Approximate values: calculated results with some random noise added.

The approximate r2SCAN with HSE06 band edges number for the electron barrier of an YRh$_{2}$/diamond(100) Schottky contact (remark: this method failed its lab check) is 3.77 eV.
For the segregation energy at the deepest site for Cu-doped Ag at 700 K, the approximate r²SCAN value is -0.51 eV.
In this work, the work of separation for the F-43m ScNiSb(110)/Imma SiB$_{3}$(010) interface at the approximate r2SCAN+rVV10 level is 2.12 J/m².
For the Al-Nb pair ($\mathrm{Al_{Ti}}$–$\mathrm{Nb_{Ti}}$) in tetragonal strontium titanium trioxide (remark: sensitive to the host's soft mode; the perfect host can distort, which the reference lacks), approximate HSE gives the binding energy (positive if they attract) (Fermi level at mid-gap) as about -0.16 eV.
